Rough figures, taken from calculations and perturbed at random

approximate HSE06 run on Hf0.5Zr0.5O2 in hafnia's polar orthorhombic form, with Hf and Zr in alternate (001) planes, first-neighbour pair formed by H at an interstitial site and one W atom in place of a host Hf atom finished: charge-conserving binding energy for W_Hf(0) + H_i(-1) → W_Hf–H_i(-1) = 0.21 eV
approximate HSE06 run on HfO2 (space group Pca21), Mg replacing a Hf atom beside Al replacing a Hf atom (remark: the host may rearrange around Al_Hf–Mg_Hf(0); the host may rearrange around Al_Hf(+1); the host may rearrange around Mg_Hf(+1)) finished: binding energy with the Fermi level at the host's own trapped hole's level = 0.7 eV
approximate HSE06 run on zinc-blende GaAs, substitutional Se on the As site paired with one Si atom in place of a host As atom at nearest-neighbour distance finished: charge-neutral pair binding energy = 1.7 eV
approximate r2SCAN run on TiO2 (space group P42/mnm), vacancy-mediated Ta_Ti (V_Ti partner) [-3], rutile finished: migration energy (along [0 0 1]) = 2.49 eV
approximate HSE06 run on h-BN (space group P63/mmc), complex of Al occupying one B site and N on the B sublattice at nearest-neighbour separation finished: neutral binding energy = 0.37 eV
approximate HSE06 run on monoclinic ZrO2, In replacing a Zr atom (remark: the host may rearrange around In_Zr(+1)) finished: +1/0 thermodynamic level (from VBM) = 0.32 eV
approximate HSE06 run on α-Al2O3, Ca_Al-Si_Al complex finished: binding energy (positive if they attract) (Fermi level at mid-gap) = 0.71 eV
approximate HSE06 run on bulk 2H-WSe2, complex of N substituting for Se and Nb occupying one W site at nearest-neighbour separation finished: binding energy of the neutral pair = 0.16 eV
approximate HSE06 run on beta-Ga2O3 (space group C2/m), N on the O sublattice and Si occupying one Ga site on neighbouring sites finished: neutral complex dissociation energy = 1.88 eV
approximate HSE06 run on wurtzite GaN, substitutional Ca on the Ga site directly beside a vacant Ga site (remark: Ca_Ga–v_Ga(+2) can rearrange into a lower defect; the host may rearrange around Ca_Ga–v_Ga(+2); Ca_Ga–v_Ga(+1) can rearrange into a lower defect; the host may rearrange around Ca_Ga–v_Ga(+1); Ca_Ga–v_Ga can rearrange into a lower defect) finished: transition level for +2/+1 relative to the VBM = 0.44 eV
approximate HSE06 run on ZrSiO4, substitutional S on the O sublattice diffusing with a O vacancy in charge state +2, zircon-type finished: migration barrier (in all three dimensions) = 2.65 eV
approximate HSE06 run on 4H-SiC (space group P63mc), C substituting for Si in the first coordination shell of F substituting for C finished: binding energy with pair and constituents neutral = 2.11 eV
approximate HSE06 run on ZnS (space group F-43m), cadmium hopping via vacancies, zinc-blende, on Zn's site, paired with a vacancy of Zn, charge -2 finished: migration barrier (in all three dimensions) = 1.68 eV
approximate HSE06 run on HfSiO4 (space group I41/amd), yttrium replacing a hafnium atom next to the oxygen vacancy finished: energy gain upon Y_Hf(-1) + v_O(-2) → Y_Hf–v_O(-3) = -0.86 eV
approximate HSE06 run on wurtzite AlN (space group P63mc), Ti on the Al sublattice next to one Si atom in place of a host Al atom finished: binding energy of the pair in charge state 0 = 0.83 eV
approximate HSE06 run on cubic Y2O3 (space group Ia-3), substitutional Ge on the Y sublattice next to Ge on the Y site finished: binding energy at E_F = mid-gap = 0.3 eV